Estimated by a model fitted to DFT

Task: estimate the ML-r2SCAN+rVV10 result for trigonal Ta2C (0001)/cubic Si (110) (remark: this method failed a lab check: work of separation).
Answer: W_sep 4.35 J m-2

Q: What does ML-r2SCAN+rVV10 give for Pm-3m TiRe(110) on P42/mnm IrO2(110)?
A: The W_sep is 4.94 J m-2.

Task: estimate the ML-r2SCAN+rVV10 result for monoclinic Pt6Si5 (001)/orthorhombic FeAl6 (001).
Answer: W_sep 3.4 J m-2

Q: What does ML-r2SCAN+rVV10 give for L12 TmIn3 (111)/hexagonal close-packed Lu (0001)?
A: The W_sep is 2.41 J m-2.

Q: What does ML-r2SCAN+rVV10 give for cubic CoSi2 (110)/hexagonal MgB2 (10-11)?
A: The W_sep is 2.81 J m-2.

Task: estimate the ML-r2SCAN+rVV10 result for orthorhombic HfSi (210)/scheelite-type CaZnF4 (001) (remark: this method failed a lab check: work of separation).
Answer: W_sep 1.31 J m-2

Task: estimate the ML-r2SCAN+rVV10 result for tetragonal Pd4S (001)/cubic ThN (100).
Answer: W_sep 3.92 J m-2

Task: estimate the ML-r2SCAN+rVV10 result for Fm-3m Pd(110) on Pnma CaTiO3(001) (remark: this method failed a lab check: work of separation).
Answer: W_sep 1.39 J m-2

Task: estimate the ML-r2SCAN+rVV10 result for Fd-3m LuRh2(110) on Pm-3m CsBr(110) (remark: this method failed a lab check: work of separation).
Answer: W_sep 0.81 J m-2

Task: estimate the ML-r2SCAN+rVV10 result for R-3m Bi(0001) on Fm-3m Cu(110).
Answer: W_sep 1.2 J m-2

Task: estimate the ML-r2SCAN+rVV10 result for tetragonal InBi (001)/cubic Nb3Al2C (100).
Answer: W_sep 2.05 J m-2

Q: What does ML-r2SCAN+rVV10 give for Fd-3m YRh2(111) on R-3 CaSnO3(01-12) (remark: this method failed a lab check: work of separation)?
A: The W_sep is 2.07 J m-2.

Q: What does ML-r2SCAN+rVV10 give for the Li (110)/CeO2 (110) (fluorite type) interface (remark: this method failed a lab check: a work of adhesion's change between two substrates)?
A: The W_sep is 2.32 J m-2.

Task: estimate the ML-r2SCAN+rVV10 result for orthorhombic Sr2Si (010)/rhombohedral KLaTe2 (01-12).
Answer: W_sep 0.74 J m-2

Task: estimate the ML-r2SCAN+rVV10 result for tetragonal PbTiO3 (210)/cubic CdSe (110).
Answer: W_sep 0.69 J m-2

Q: What does ML-r2SCAN+rVV10 give for orthorhombic CrB (010)/cubic CdS (100) (remark: this method failed a lab check: work of separation)?
A: The W_sep is 2.35 J m-2.

Q: What does ML-r2SCAN+rVV10 give for Fe2P-type Pd2Si (0001)/antifluorite Na2O (111) (remark: this method failed a lab check: work of separation)?
A: The W_sep is 1.11 J m-2.

Q: What does ML-r2SCAN+rVV10 give for cubic CoSi (111)/cuprite Cu2O (111) (remark: this method failed a lab check: work of separation)?
A: The W_sep is 2.18 J m-2.

Q: What does ML-r2SCAN+rVV10 give for Cu3Au-type VIr3 (111)/Cu3Au-type HfIr3 (111)?
A: The W_sep is 6.33 J m-2.

Task: estimate the ML-r2SCAN+rVV10 result for P4/nmm LaCuOS(001) on Fm-3m HgF2(110).
Answer: W_sep 1.07 J m-2

Task: estimate the ML-r2SCAN+rVV10 result for cubic InSb (110)/cubic CoO (100).
Answer: W_sep 0.6 J m-2

Task: estimate the ML-r2SCAN+rVV10 result for the V (110)/Zr-terminated SrZrO3 (101) (orthorhombic perovskite type) interface (remark: this method failed a lab check: a work of adhesion's change between two substrates).
Answer: W_sep 2.19 J m-2

Task: estimate the ML-r2SCAN+rVV10 result for cubic YPt3 (100)/cubic LaPd3 (100).
Answer: W_sep 4.16 J m-2

Q: What does ML-r2SCAN+rVV10 give for the In (101)/ZnWO4 (010) (wolframite type) interface (remark: this method failed a lab check: a work of adhesion's change between two substrates)?
A: The W_sep is 0.48 J m-2.